Surrogate-model predictions for possibly hypothetical materials

formula & symmetry & theory & result \\
\hline
Ba2SrZr2Ga12Ru2 & Ima2 & ML-r2SCAN & ħω_p 2.45 eV \\
Ba3Au2In3 & Cmcm & ML-r2SCAN & ħω_p 2.56 eV \\
Y3CuSe & Cmcm & ML-r2SCAN & ħω_p 2.30 eV \\
Zr10Al5Ir9Rh6 & P-3m1 & ML-r²SCAN, from the Fermi surface & mean plasma energy ħω_p 2.91 eV \\